Estimates for ideal, clean interfaces

compound  method  remark  result
CaTi2O4(001) with a ScNi2(100) overlayer  estimated r2SCAN+rVV10  -  work of separation per unit area 2.64 J m⁻²
BaCu4S3(010) with a Ca2Si(011) overlayer  estimated r2SCAN+rVV10  -  work of separation per unit area 1.13 J m⁻²
Fm-3m TbTe(100) on I4/mmm TaNi2(112)  estimated r2SCAN+rVV10  -  work of separation per unit area 2.47 J m⁻²
Pnma TiSi(001) on Pnma SrCaSi(001)  estimated r2SCAN+rVV10  this method failed a lab check: work of separation  work of separation per unit area 1.4 J m⁻²
BeO(0001)A with a MnPt(001) overlayer  estimated r2SCAN+rVV10  this method failed a lab check: work of separation  work of separation per unit area 1.93 J m⁻²
NiCl2(0001) with a SrS(100) overlayer  estimated r2SCAN+rVV10  -  work of separation per unit area 0.31 J m⁻²
Pna21 CdP2(110) on P63/mmc AgCoO2(0001)  estimated r2SCAN+rVV10  -  work of separation per unit area 1.92 J m⁻²
Fd-3m YNi2(100) on I4/mcm Ta5Si3(211)  estimated r2SCAN+rVV10  -  work of separation per unit area 3.77 J m⁻²
PbBr2(001) with a Pt6Si5(001) overlayer  estimated r2SCAN+rVV10  this method failed a lab check: work of separation  work of separation per unit area 0.73 J m⁻²
P63/mmc Tm(0001) on R-3m CaCN2(11-20)  estimated r2SCAN+rVV10  this method failed a lab check: work of separation  work of separation per unit area 1.37 J m⁻²
TiO2(100) (P42/mnm) with a HfTe2(0001) overlayer  estimated r2SCAN+rVV10  this method failed a lab check: work of separation  work of separation per unit area 0.25 J m⁻²
P4mm BaTiO3(110) on I-42d CaGeN2(110)  estimated r2SCAN+rVV10  -  work of separation per unit area 1.13 J m⁻²
cubic TaN(100) with a Nb6C5(11-1) overlayer  estimated r2SCAN+rVV10  -  work of separation per unit area 3.43 J m⁻²
KAuO2(010) with a Cu3Au(100) overlayer  estimated r2SCAN+rVV10  this method failed a lab check: work of separation  work of separation per unit area 0.35 J m⁻²
YGa2(10-11) with an Al(100) overlayer  estimated r2SCAN+rVV10  -  work of separation per unit area 1.96 J m⁻²
Cu3Au(111)/Ta2O5(100) (B-type pentoxide type) stack  estimated r2SCAN+rVV10  this method failed a lab check: a work of adhesion's change between two substrates  interface separation energy 1.05 J m⁻²
Pd20Te7(11-20) with a LaRh(010) overlayer  estimated r2SCAN+rVV10  -  work of separation per unit area 2.27 J m⁻²
Ti5Te4(100) with a Pt2Si(101) overlayer  estimated r2SCAN+rVV10  -  work of separation per unit area 0.98 J m⁻²
C2/m ZnV2O6(001) on R-3 La4Ti3O12(0001)  estimated r2SCAN+rVV10  -  work of separation per unit area 0.44 J m⁻²
NaRhO2(0001) with a BiTi8O7(010) overlayer  estimated r2SCAN+rVV10  this method failed a lab check: work of separation  work of separation per unit area 0.81 J m⁻²
ScTaO4(010) with a Mo2C(010) overlayer  estimated r2SCAN+rVV10  this method failed a lab check: work of separation  work of separation per unit area 2.54 J m⁻²
Ba2CaWO6(001) with an YbIn(100) overlayer  estimated r2SCAN+rVV10  this method failed a lab check: work of separation  work of separation per unit area 1.66 J m⁻²
CoSi2(111) with a TiIr3(100) overlayer  estimated r2SCAN+rVV10  -  work of separation per unit area 4.7 J m⁻²
BaTe2(112) with an YZn(110) overlayer  estimated r2SCAN+rVV10  this method failed a lab check: work of separation  work of separation per unit area 1.6 J m⁻²
NiAl(110)/PtSi(210) (MnP type) stack  estimated r2SCAN+rVV10  this method has passed no lab check, and failed one on pairs that react  interface separation energy 2.5 J m⁻²
Co2MnSn(100) with a SrNbO3(101) overlayer  estimated r2SCAN+rVV10  -  work of separation per unit area 3.51 J m⁻²
KSmS2(0001) with an Al(110) overlayer  estimated r2SCAN+rVV10  this method failed a lab check: work of separation  work of separation per unit area 0.2 J m⁻²
P-3m1 Sc2C(0001) on Im-3m Na(100)  estimated r2SCAN+rVV10  -  work of separation per unit area 1.05 J m⁻²
R-3m NaN3(01-12) on P21/m HfSe3(001)  estimated r2SCAN+rVV10  -  work of separation per unit area 0.27 J m⁻²
Pbcn Mo2C(111) on Pnma YCuS2(100)  estimated r2SCAN+rVV10  this method failed a lab check: work of separation  work of separation per unit area 1.86 J m⁻²
GaSb(111)A with a SrCuAs(0001) overlayer  estimated r2SCAN+rVV10  -  work of separation per unit area 1.09 J m⁻²
CdUO4(010) with a V2AlC(0001) overlayer  estimated r2SCAN+rVV10  this method failed a lab check: work of separation  work of separation per unit area 3.04 J m⁻²